Values estimated by a neural network for known or invented materials (not simulated directly).

Compound, Space group, System, Theory, Valence band maximum below the vacuum level [eV]
Ra₂Ga₂S₅, Pbca, (100) surface, ML-r²SCAN+rVV10, 4.88
K₂Y₂PuS₆, C2/m, (111̄) surface, ML-r²SCAN+rVV10, 5.10
C₃H₉Cl₃GaSb, Pnma, (110) surface, ML-DFT (r2SCAN), 6.80
RbAg₂VSe₃S, P1, (11̄1) surface, ML-DFT (r2SCAN), 5.07
K₂SnTe₃, P1̄, (110) surface, ML-DFT (r2SCAN), 4.85
Zr₃O₇, Pc, (010) surface, ML-r²SCAN+rVV10, 6.62
BeTiO₃ (beryllium titanate), Ibca, (111) surface, ML-DFT (r2SCAN), 7.33
Al3AsTe3, C2221, (310) surface, ML-r²SCAN+rVV10, 5.48
MoZn₂O₄, P2₁/c, (011) surface, ML-r²SCAN+U, 5.28
Cu2GaBTe4, I-4, (110) surface, ML-r²SCAN+rVV10, 4.96
LiAlSiO₄, Ccc2, (010) surface, ML-DFT (r2SCAN), 7.12
Rb₆MnZrTiO₄F₈, C2/m, (010) surface, ML-r²SCAN+rVV10, 2.46